* Gd3MnGaS7 in P63: ML-r2SCAN and HSE06 max. piezo charge constant d (shear mode) 18.4 pC/N
* MnNbV2O6 in R3: ML-r2SCAN+U and HSE06 max. piezo charge constant d (shear mode) 14.2 pC/N
* TiV2WO10 in P2_1: ML-r2SCAN+U and HSE06 max. piezo charge constant d (shear mode) 10.8 pC/N
* BaAg2SiPoS3 in P1: ML-r2SCAN+rVV10 and r2SCAN max. piezo charge constant d (shear mode) 28.3 pC/N
* Al4GeO4 in Cmc2_1: ML-r2SCAN max. piezo charge constant d (shear mode) 5.8 pC/N
* TlAlCr4Se8 in F-43m: ML-r2SCAN+U and HSE06 max. piezo charge constant d (shear mode) 4.3 pC/N
* La2Be2TiO7 in P-42_1m: ML-r2SCAN max. piezo charge constant d (shear mode) 5.2 pC/N
* TaV2InO6 in R3: ML-r2SCAN+U and HSE06 max. piezo charge constant d (shear mode) 13.1 pC/N
* ordered Ga0.2In0.8P in Imm2: ML-r2SCAN max. piezo charge constant d (shear mode) 0.83 pC/N
* CuNiAs2O7 in C2: ML-r2SCAN+U and HSE06 max. piezo charge constant d (shear mode) 27.1 pC/N
* NiLa2S4 in I-42d: ML-r2SCAN+rVV10 and r2SCAN max. piezo charge constant d (shear mode) 19.7 pC/N
* HfSi4As5OsRh in F-43m: ML-r2SCAN max. piezo charge constant d (shear mode) 2.96 pC/N